ML-r2SCAN+rVV10 gives BPO4 (100)/NaTlS2 (10-14) (R-3m) (remark: this method failed a lab check) a work of separation of 0.19 J/m².

ML-r2SCAN+rVV10 predicts that Fm-3m Au(111) on Pmmn Ag3Sn(001) (remark: this method failed a lab check) has a work of separation of 2.00 J/m².

ML-r2SCAN+rVV10 predicts that NaBr (100)/Sb2Se3 (100), lattice match 2 (remark: this method failed a lab check) has a work of separation of 0.16 J/m².

ML-r2SCAN+rVV10 predicts that TmMg (110)/SnO2 (110) (remark: this method failed a lab check) has a work of separation of 4.09 J/m².

ML-r2SCAN+rVV10 predicts that MoP (0001)/α-W (110) (remark: this method failed a lab check) has a work of separation of 5.96 J/m².

ML-r2SCAN+rVV10 predicts that BaF2 (110)/Mg (0001), lattice match 3 (remark: this method failed a lab check) has a work of separation of 0.50 J/m².

ML-r2SCAN+rVV10 predicts that P63/mmc K3Sb(0001) on R-3c Al2O3(01-12) (remark: this method failed a lab check) has a work of separation of 0.52 J/m².

ML-r2SCAN+rVV10 predicts that Cmc21 Bi2SiO5(100) on P4/nmm BiOF(001) (remark: this method failed a lab check) has a work of separation of 1.00 J/m².

ML-r2SCAN+rVV10 predicts that Fm-3m PbTe(100) on I41/amd LuVO4(100) (remark: this method failed a lab check) has a work of separation of 0.42 J/m².

ML-r2SCAN+rVV10 gives CaMnO3 (010)/BaO2 (001) (remark: this method failed a lab check) a work of separation of 1.34 J/m².

ML-r2SCAN+rVV10 gives CoSn2 (110)/ZrN (100) (remark: this method failed a lab check) a work of separation of 1.63 J/m².

ML-r2SCAN+rVV10 predicts that P6/mmm LaCu2(10-10) on P4/nmm LaCuOS(001) (remark: this method failed a lab check) has a work of separation of 2.43 J/m².

ML-r2SCAN+rVV10 gives Fm-3m TaC(100) on R-3m CuRhO2(01-12) (remark: this method failed a lab check) a work of separation of 2.09 J/m².

ML-r2SCAN+rVV10 predicts that I4/mcm BaTe2(112) on I23 Bi12GeO20(100) (remark: this method failed a lab check) has a work of separation of 0.79 J/m².

ML-r2SCAN+rVV10 predicts that P6/mmm TaB2(10-12) on P21/m HfSe3(001) (remark: this method failed a lab check) has a work of separation of 2.03 J/m².

ML-r2SCAN+rVV10 predicts that SrSb2O6 (10-12)/Nb3Se4 (10-10), lattice match 2 (remark: this method failed a lab check) has a work of separation of 1.63 J/m².

ML-r2SCAN+rVV10 predicts that CrSb (10-10)/CaZn2P2 (0001) (remark: this method failed a lab check) has a work of separation of 0.78 J/m².

ML-r2SCAN+rVV10 gives BaSb2O6 (10-12)/BaO2 (001) (remark: this method failed a lab check) a work of separation of 0.73 J/m².

ML-r2SCAN+rVV10 predicts that Ti2AlC (0001)/CeO2 (111) (remark: this method failed a lab check) has a work of separation of 3.65 J/m².

ML-r2SCAN+rVV10 gives CuAl2 (110)/Nb3Au (110), lattice match 3 (remark: this method failed a lab check) a work of separation of 4.28 J/m².

ML-r2SCAN+rVV10 predicts that YSb (100)/ZrMo2 (111) (remark: this method failed a lab check) has a work of separation of 2.56 J/m².

ML-r2SCAN+rVV10 gives Al (111)/TiSi (110) (remark: this method failed a lab check) a work of separation of 2.24 J/m².

ML-r2SCAN+rVV10 gives CaGa4O7 (100)/Ta2N (0001) (remark: this method failed a lab check) a work of separation of 3.63 J/m².

ML-r2SCAN+rVV10 gives TiSe2 (0001)/Si (111) (remark: this method failed a lab check) a work of separation of 1.20 J/m².

ML-r2SCAN+rVV10 predicts that K2SnCl6 (111)/FeP2 (001) (remark: this method failed a lab check) has a work of separation of 0.72 J/m².

ML-r2SCAN+rVV10 predicts that Pm-3m LaZn(110) on P4/nmm BiOF(001) (remark: this method failed a lab check) has a work of separation of 1.60 J/m².

ML-r2SCAN+rVV10 predicts that GeSb2Te4 (0001)/HfSiO4 (100) (remark: this method failed a lab check) has a work of separation of 0.33 J/m².

ML-r2SCAN+rVV10 gives TmTl (100)/Cu (111) (remark: this method failed a lab check) a work of separation of 3.10 J/m².

ML-r2SCAN+rVV10 predicts that P63/mmc K3Sb(0001) on Fddd TiSi2(111) (remark: this method failed a lab check) has a work of separation of 0.72 J/m².

ML-r2SCAN+rVV10 predicts that FeSe2 (010)/K2UO4 (001) (remark: this method failed a lab check) has a work of separation of 0.31 J/m².

ML-r2SCAN+rVV10 gives CuMnAs (100)/CuAlS2 (110) (remark: this method failed a lab check) a work of separation of 1.10 J/m².

ML-r2SCAN+rVV10 predicts that NbSb2 (10-1)/InGaO3 (11-20) (remark: this method failed a lab check) has a work of separation of 0.77 J/m².